None of the values below was calculated or measured; each is a machine-learned estimate of what the named method would yield. Some random noise has been added.

Question: For a Cu interstitial neighboring a S interstitial (Cu_i–S_i) in zinc-blende aluminium arsenide (No. 216), what is the binding energy (positive if they attract) (between neutral defects) in ML-predicted HSE06? Answer: 1.14 eV.
ML-predicted r2SCAN | a single zinc atom replacing Si at an interface site in the Zr$_{2}$Cu/Si(111) stack (remark: an idealized interface) | minimum segregation energy (interface minus semiconductor interior, at the most favourable site) | -1.7 eV
This section concerns chromium substituting for W and a single ruthenium atom replacing W side by side in WSe$_{2}$ monolayer, whose neutral-pair binding energy in ML-predicted HSE06 is 0.9 eV.
What does ML-predicted HSE06 give for the E<sub>b</sub> (energy cost of separating the pair) for neutral defects of a Pt<sub>Zn</sub>-Ni<sub>i</sub> pair in ZnTe (zinc telluride) (F-43m, No. 216)? 1.00 eV.
Question: For interstitial lithium at the interface between TiSi$_{2}$ (C54) and Ge(110) (remark: an idealized interface), what is the segregation energy (minimum dopant energy over interface sites minus its energy within the semiconductor) in ML-predicted r2SCAN? Answer: -0.6 eV.
For reference, the ML-predicted HSE06 interstitial detachment energy (cost of moving the added interstitial far from the cluster, all species neutral) for an extra silver atom between lattice sites attached to a monovacancy with one As substituted in its first shell in diamond-cubic germanium is 3.3 eV.
The ML-predicted HSE06 data give the binding energy E_b (neutral defects, > 0 is attractive) for the nitrogen-chlorine pair (Nᵢ–Clᵢ) in diamond-cubic germanium as about 0.8 eV.
In ML-predicted HSE06, the pair binding energy (> 0 is attractive) for neutral defects associated with the Li-Zr pair (Li_Si–Zr_Ge) in zincblende SiGe (ordered alloy phase) is about 2.43 eV.
The ML-predicted r2SCAN prediction for the relaxed separation energy per unit area of Sb(0001) on Sr-ended SrMoO$_{3}$(001) (cubic perovskite type) with a sheet density of 2.4e14 phosphorus atoms per cm² between them (remark: not checked against measurements) is about 0.33 J/m^2.
For reference, the ML-predicted HSE06 pair binding energy (positive means attraction) for neutral pair from neutral constituents for the Ag_{Si}–Br_{Si} complex in zinc-blende SiGe (an ordered alloy) is 1.48 eV.
For the vacancy-centred BeV cluster in diamond-cubic Ge (Fd-3m) with lithium at an interstitial site attached, ML-predicted HSE06 gives the trap binding energy (last interstitial only, all species neutral, positive if trapped) as 1.9 eV.
ML-predicted HSE06 predicts the E_b for neutral defects (energy cost of separating the pair) for a fluorine-on-oxygen substitution neighboring a germanium-on-titanium substitution (F_O–Ge_Ti) in antiferrodistortive SrTiO3 to be about 0.7 eV.
In this work, the interstitial trapping energy for a single nickel interstitial trapped by a vacancy decorated with one C on adjacent substitutional sites in diamond cubic silicon (Fd-3m) (remark: all defects neutral) at the ML-predicted HSE06 level is 3.9 eV.
As for a monovacancy with one Te and three Al substituted in its first shell in diamond cubic Si (Fd-3m) (remark: all defects neutral), the total vacancy-dopant binding energy with ML-predicted HSE06 comes out at about 6.3 eV.
